Properties predicted by machine learning.

ML-r²SCAN+rVV10 with HSE06 band edges run on film of SrTl(100) on SbI3(0001) (remark: this method failed a lab check) finished: φ_Bn = 0.35 eV
ML-r²SCAN+rVV10 with HSE06 band edges run on I41md NbP(001) on I4/mmm Ca2ZnN2(001) (remark: this method failed a lab check) finished: φ_Bn = 0.51 eV
ML-r²SCAN+rVV10 with HSE06 band edges run on film of SrSn(001) on Rb2PbCl6(111) (remark: this method failed a lab check) finished: φ_Bn = -0.33 eV
ML-r²SCAN+rVV10 with HSE06 band edges run on Pm-3m LuPd(111) on P4/nmm SnO(001) (remark: this method failed a lab check) finished: φ_Bn = -0.11 eV
ML-r²SCAN+rVV10 with HSE06 band edges run on P63/mmc La(0001) on I-42m Cu2WS4(001) (remark: this method failed a lab check) finished: φ_Bn = 0.58 eV
ML-r²SCAN+rVV10 with HSE06 band edges run on film of NiSi2(111) on Bi2S3(100) (remark: this method failed a lab check) finished: φ_Bn = -0.24 eV
ML-r²SCAN+rVV10 with HSE06 band edges run on film of In(110) on LuNbO4(010) (remark: this method failed a lab check) finished: φ_Bn = 0.64 eV
ML-r²SCAN+rVV10 with HSE06 band edges run on P-6m2 WN(10-10) on Amm2 BaTiO3(100) (remark: this method failed a lab check) finished: φ_Bn = 0.30 eV